Approximate values: calculated results with some random noise added.

Estimated conduction offset (film less substrate) for an orthorhombic Te₂SO₇(010)/rhombohedral AlF₃(101̄1) junction (approximate r²SCAN+rVV10 with HSE06 band edges): -2.95 eV.
For the conduction offset (film less substrate) for I4/mcm CsN3(112) on C2/c Li3TaO4(001), the approximate r²SCAN+rVV10 with HSE06 band edges value is about 0.13 eV.
Question: For Fm-3m NiO(100) on F-43m GaSb(100), what is the conduction offset (film less substrate) in approximate r²SCAN+rVV10 with HSE06 band edges? Answer: 1.39 eV.
Based on approximate r²SCAN+rVV10 with HSE06 band edges, the conduction offset (film less substrate) for an orthorhombic LaLuO₃(001)/cubic Y₃Al₅O₁₂(110) junction is estimated at about 0.97 eV.
Within the approximate r²SCAN+rVV10 with HSE06 band edges approximation, the conduction offset (film less substrate) for P-4m2 AlInP2(100) [zincblende (110)] on C2/c Nb2O5(100) takes the value about 0.66 eV.
Checked the approximate r²SCAN+rVV10 with HSE06 band edges conduction offset (film less substrate) for P21/c Ag2SiS3(10-1) on P-3m1 HfSe2(0001) and got 1.04 eV.
Approximate r²SCAN+rVV10 with HSE06 band edges predicts the conduction offset (film less substrate) for P3121 GeO2(10-11) on R-3m B(11-20) to be -1.73 eV.
The predicted conduction offset (film less substrate) for a cubic BAs(110)/tetragonal ZnSnAs₂(110) junction, using approximate r²SCAN+rVV10 with HSE06 band edges, is 1.41 eV.
Our approximate r²SCAN+rVV10 with HSE06 band edges estimate of the conduction offset (film less substrate) for C2/c Li3TaO4(001) on Pnma MoO3(100) is about 4.12 eV.
Approximate r²SCAN+rVV10 with HSE06 band edges | a TiO₂(112) [I4₁/amd]/tetragonal ThOS(001) junction | conduction offset (film less substrate) | about -0.5 eV
What does approximate r²SCAN+rVV10 with HSE06 band edges give for the conduction offset (film less substrate) of F-43m InSb(110) on Cc Cu2SnS3(010)? about -0.5 eV.
